Surrogate-model predictions

1. BN (space group P63/mmc), La migration by the interstitial mechanism, hexagonal, charge +1: ML-estimated r2SCAN hopping barrier for long-range diffusion 0.37 eV
2. α-Al2O3 (space group R-3c), complex of Mg occupying one Al site and the As-on-O substitution at nearest-neighbour separation: ML-HSE06 binding energy in the neutral charge state 2.6 eV
3. monoclinic HfO2 (space group P21/c), substitutional F on the O sublattice next to La replacing a Hf atom: surrogate HSE06 binding energy (positive if they attract) (Fermi level at mid-gap) 0.56 eV
4. β-Si3N4, nearest-neighbor pair of a H interstitial and Lu at a Si site: ML-predicted HSE06 (remark: shallow levels aren't counted) thermodynamic charge transition level (+1/0) from the valence band 0.1 eV
5. zinc-blende GaAs, Mg at a Ga site beside C at an As site: ML-predicted HSE06 neutral-state association energy -0.15 eV
6. diamond cubic Si (space group Fd-3m), N occupying one Si site in the first coordination shell of Ag substituting for Si: surrogate HSE06 reaction energy gain for Ag_Si(0) + N_Si(+1) → Ag_Si–N_Si(+1) 1.61 eV
7. SnO, N interstitial in charge state +1, tetragonal: ML-predicted HSE06 migration barrier 1.5 eV
8. anatase TiO2 (space group I41/amd), complex of an iron atom occupying a titanium site and a nitrogen interstitial: ML-predicted HSE06 binding energy of the -1 complex 0.35 eV
9. 4H-carborundum, complex of a boron-for-carbon substitution and a vanadium-for-carbon substitution: ML-predicted HSE06 binding energy (positive if they attract) (between neutral defects) 2.05 eV
10. tungstenite (WS2) (space group P63/mmc), K substituting for W adjacent to a single Cu interstitial: estimated HSE06 (remark: shallow levels aren't counted) energy of the -1/-2 transition below the conduction band bottom 0.86 eV
11. HfZrO4 (space group Pc), La_Hf-Na_Zr pair, an ordered alloy: estimated HSE06 binding energy for La_Hf(0) + Na_Zr(+1) → La_Hf–Na_Zr(+1) 0.85 eV
12. 2H-AlN, substitutional Si on the Al site adjacent to one Fe atom in place of a host Al atom: surrogate HSE06 complex binding energy with E_F at the valence band's top -0.37 eV
13. Ag, Nb_Ag bound to a nearest-neighbour Ag vacancy, fcc: estimated r2SCAN kinetic barrier to long-range diffusion 0.65 eV
14. zinc-blende InP, Al at an In site next to F on the P site: estimated HSE06 pair binding energy (Al_In(0) + F_P(0) → Al_In–F_P(0)) 0.36 eV
15. monoclinic ZrO2, vacancy-assisted Fe on Zr sites (with V_Zr) with charge 0: estimated HSE06 migration barrier 3.08 eV
16. 2H-MoS2 (space group P63/mmc), nearest-neighbor pair of a Cu_i interstitial and carbon in place of one molybdenum atom: surrogate HSE06 (remark: shallow levels aren't counted) transition level above valence band (0/-1) 0.35 eV
17. wurtzite ZnO, Fe on Zn's site next to Na on Zn's site: estimated HSE06 charge-neutral pair binding energy 2.42 eV
18. Si2N2O (space group Cmc21), B_Si-Re_Si complex: ML-estimated HSE06 reaction energy gain for B_Si(0) + Re_Si(+1) → B_Si–Re_Si(+1) 1.51 eV
19. c-BAs, Al_B-Si_As pair: ML-predicted HSE06 defect-pair binding energy for Al_B(0) + Si_As(-1) + h⁺ → Al_B–Si_As(0) 0.01 eV
20. germanium, B on Ge's site next to interstitial F: surrogate HSE06 neutral binding energy 0.96 eV
21. InGaZnO4 (space group P2/m), nearest-neighbour pair of Be at a site normally held by In and Be occupying one In site, an ordered alloy: estimated HSE06 (remark: shallow levels aren't counted) +1/0 level relative to the VBM 0.62 eV
22. wurtzite GaN, Hf on Ga's site next to interstitial F: surrogate HSE06 neutral binding energy 3.55 eV
23. β-Ga2O3, Zr on Ga's site next to interstitial Co: ML-estimated HSE06 binding energy (positive if they attract) (between neutral defects) -0.42 eV
24. α-quartz SiO2, Se_O-V_O pair with charge +2: ML-predicted r2SCAN migration barrier 3.75 eV